Surrogate-model predictions for real and hypothetical materials

[ML-DFT (r2SCAN)] LaY5Be4BP7 (Cm), neutral P vacancy, P-rich: formation energy E_f = 3.59 eV
[ML-r²SCAN with HSE06 band edges] Ca3SnO (Pm-3m, No. 221), H_{i} center (remark: further charges may be stable): (0/1+) level relative to the valence band maximum = 0.22 eV
[ML-DFT (r2SCAN)] Mn in the W matrix (T = 600 K): Gibbs free energy of grain boundary segregation = -0.65 eV
[ML-r²SCAN+rVV10] Cs2K3CuSb2 (I4/mmm, No. 139): estimated electronic band gap = 1.29 eV
[ML-r²SCAN+rVV10] CsN3 (112) (I4/mcm) on Zn3P2 (001) (P42/nmc) (remark: this method failed a lab check): W_sep = 0.56 J/m²
[ML-DFT (r2SCAN)] AgBaBO3 (C2/m, No. 12): electronic dielectric constant = 3.58
[ML-r²SCAN+U] MnZn3V4O12 (P-1, No. 2): effective mass of electrons = 5.4 m_e
[ML-DFT (r2SCAN)] melt-quenched amorphous SiBMgZrOxNy (Si:B:Mg:Zr = 71:14:13:2, O:N = 78:22) (remark: a learned potential made the glass): dielectric constant κ (static) = 5.59
[ML-r²SCAN+rVV10] Fr2HfBr4F2 (C2/m): effective mass of electrons = 2.06 m_e
[ML-r²SCAN+rVV10] C26H36N4O8Zn (P-1, No. 2): estimated electronic band gap = 3.00 eV
[ML-r²SCAN+rVV10 with HSE06 band edges] lead tetrafluoride (I4/mmm, No. 139), Pb_{F} center, in the growth that favours it most (remark: further charges may be stable): midgap formation energy = 1.14 eV
[an ML model of the study of a defect (r²SCAN, against HSE06's band edges)] AgHg2BS4 (Pmn21, No. 31), Na_{Hg} center (remark: further charges may be stable): defect formation energy at mid-gap under the most favorable growth conditions = 0.37 eV
[an ML model of a dielectric-dependent hybrid + SOC] SrSn0.75Ti0.25O3/SrSnO3 interface on a (001) LaGaO3 substrate (remark: this method failed a lab check): CBM of SrSnO3 relative to SrSn0.75Ti0.25O3 = -0.99 eV
[ML-hybrid DFT (HSE06)] zinc selenide (P63mc, No. 186), Li_{Zn} center (remark: further charges may be stable): (1−/0) level relative to the valence band maximum = 0.09 eV
[ML-r²SCAN with HSE06's shift] amorphous La54Zr23Si23 oxide (remark: a learned potential made the glass; this method failed a lab check): estimated Eg (Tauc) = 5.49 eV
[ML-r²SCAN+rVV10] ThNi2 (10-10) (P6/mmm) on Ca (100) (Fm-3m) (remark: this method failed a lab check): W_sep = 2.79 J/m²
[an ML model of a dielectric-dependent hybrid + SOC] Sr0.5Ca0.5Zr0.75Hf0.25O3/BiAl0.75Ga0.25O3 interface on a (001) KNbO3 substrate (remark: this method failed a lab check): VBM of Sr0.5Ca0.5Zr0.75Hf0.25O3 relative to BiAl0.75Ga0.25O3 = -1.16 eV
[ML-DFT (r2SCAN)] BiAsSe3 (R3m, No. 160) (remark: without LO-TO splitting): ω_max(Γ) = 221 1/cm
[ML-r²SCAN+rVV10 with HSE06 band edges] KI (110) (Fm-3m)/MgTe (10-10) (P63mc): VBM of KI relative to MgTe = -1.23 eV
[ML-PBE0] RbReO4 (I41/a) (remark: without LO-TO splitting): ω_max(Γ) = 1013 1/cm
[ML-hybrid DFT (HSE06)] HfSnS3 (Pnma), N on S's site (remark: further charges may be stable): (1−/0) level relative to the valence band maximum = 0.05 eV
[ML-HSE06 + SOC] InAs0.1875P0.8125/In0.375Al0.625As0.5625Sb0.4375 interface on a (001) AlP substrate (remark: this method failed a lab check): VBM of InAs0.1875P0.8125 relative to In0.375Al0.625As0.5625Sb0.4375 = -0.66 eV
[ML-HSE06 + SOC] ZnS0.5Te0.5/GaAs on GaAs0.1875P0.8125(001) (remark: this method failed a lab check): CBM of GaAs relative to ZnS0.5Te0.5 = -0.20 eV
[ML-DFT (r2SCAN)] Ti3PbB5 (P-6m2, No. 187): bulk modulus K = 157 GPa
[ML-DFT (r2SCAN)] BaMnTe2 (Pnma, No. 62): formation energy per atom = -1.35 eV per atom
[ML-DFT (r2SCAN)] lead metastannate (Imma, No. 74): effective mass of electrons = 0.39 m_e
[ML-r²SCAN+D3] melt-quenched amorphous Ga0.2As0.27Sb0.53 (remark: a learned potential made the glass): formation energy per atom (ΔEf) = -0.15 eV per atom
[ML-HSE06 + SOC] CdS0.25Te0.75/In0.3125Al0.6875As0.25Sb0.75 interface on a (001) GaSb substrate (remark: this method failed a lab check): VBM of CdS0.25Te0.75 relative to In0.3125Al0.6875As0.25Sb0.75 = -0.42 eV
[ML-DFT (r2SCAN)] amorphous Zr84P8Al8 oxide (remark: a learned potential made the glass): dielectric constant κ (static) = 20.5
[ML-r²SCAN+rVV10] Al3BO6 (Cmc21, No. 36): shear modulus G = 117 GPa
[ML-r²SCAN with HSE06 band edges] natroxalate (sodium oxalate), N_{O} center (remark: further charges may be stable): (1−/0) level relative to the valence band maximum = 3.20 eV
[ML-DFT (r2SCAN)] CCTO (calcium copper titanate) (remark: without LO-TO splitting): ω_max(Γ) = 732 1/cm